Calculated results with some random noise added

When the O<sub>i</sub>–W<sub>In</sub> pair in bixbyite indium sesquioxide is calculated with approximate DFT-HSE06, the (3+/+) charge transition level above the VBM is 1.4 eV.

We ran approximate DFT-HSE06 on the N<sub>O</sub>–Mg<sub>Zr</sub> pair in m-zirconium oxide (remark: Mg_Zr–N_O(+5) has rearranged away from the named sites; Mg_Zr–N_O(+5) may not be converged) and found that its (5+/3+) charge transition level above the VBM is 1.32 eV.

When Zr on Hf's site next to interstitial O in monoclinic HfO2 (P21/c) is calculated with approximate DFT-HSE06, the (2+/0) charge transition level above the VBM is 0.99 eV.

We ran approximate DFT-HSE06 on As on Si's site next to As on Si's site in alpha-quartz SiO2 (P3221) (remark: the host may rearrange around As_Si–As_Si(0); the host may rearrange around As_Si–As_Si(-2)) and found that its (0/2-) charge transition level above the VBM is 5.57 eV.

We ran approximate DFT-HSE06 on the B<sub>C</sub>–Al<sub>Si</sub> pair in 4H-silicon carbide and found that its (-/2-) charge transition level above the VBM is 2.28 eV.

When Hf on Al's site next to Hf on Al's site in theta-Al2O3 (C2/m) is calculated with approximate DFT-HSE06 (remark: the host may rearrange around Hf_Al–Hf_Al(-1); the host may rearrange around Hf_Al–Hf_Al(-2)), the (-/2-) charge transition level above the VBM is 5.99 eV.